Estimated by a model fitted to DFT

We ran ML-predicted HSE06 on vacancy-mediated Se diffusion in CdTe (space group F-43m) (zinc-blende, on Te's site, paired with a vacancy of Te, charge +2) and found that its migration barrier is 1.2 eV.
When Ti_Ge with a neighbouring V_Ge [+1] in germanium is calculated with estimated HSE06, the hopping barrier for long-range diffusion is 1.41 eV.